Properties predicted by machine learning for known or invented materials (not simulated directly):

With ML-DFT (r2SCAN), we obtain for a film of TiSb2 on AlGaSb2(110) an interface energy of 0.92 J/m².
With ML-DFT (r2SCAN), we obtain for a film of Ti5Si3 on ZnO(000-1) an interface energy of -2.13 J/m².
Calculations on a film of Au2Ga on F-terminated diamond(110) with ML-DFT (r2SCAN) yield an interface energy of -4.27 J/m².
With ML-DFT (r2SCAN), we obtain for a film of LaGe on O-terminated diamond(111) an interface energy of -5.71 J/m².